Learned estimates of DFT results (not first-principles results).

* CsCl₂F (P4/mmm): ML-DFT-HSE06 predicted least direct gap 4.01 eV
* YAsO₂ (Fd3̄m): ML-DFT-HSE06 predicted least direct gap 0.94 eV
* GeC (R3m): ML-r2SCANh predicted least direct gap 3.58 eV
* RbHgBr3 (Pnma): ML-DFT-HSE06 predicted least direct gap 3.15 eV
* Cs₂FrAg₂GaSe₄ (P2₁/c): ML-DFT-HSE06 predicted least direct gap 2.65 eV
* Eu₃CoO₆ (P2₁/c): ML-DFT-r2SCAN predicted least direct gap 0.26 eV
* CsPt₂S₃ (P3̄m1): ML-HSEsol predicted least direct gap 2.22 eV
* NbO₂Cl (Pnma): ML-DFT-HSE06 predicted least direct gap 3.71 eV
* KPaPtO5 (C2/c): ML-DFT-r2SCAN predicted least direct gap 1.29 eV
* SbNbMoO₆ (P4₂nm): ML-DFT-HSE06 predicted least direct gap 1.30 eV
* Rb3YI4Br2 (C2): ML-r2SCAN+rVV10 predicted least direct gap 3.91 eV
* BiLa2BO6 (C2/c): ML-DFT-HSE06 predicted least direct gap 4.15 eV
* CuTh2O5 (Cc): ML-DFT-r2SCAN predicted least direct gap 1.15 eV
* AgAl₃P₂Te₂ (P1̄): ML-DFT-HSE06 predicted least direct gap 1.56 eV
* Nd₂CoSnO₆ (C2/m): ML-r2SCAN+U (remark: 4f levels left out) predicted least direct gap 3.31 eV
* ZrMo₃W₂Se₈S₄ (P3̄m1): ML-DFT-r2SCAN predicted least direct gap 0.86 eV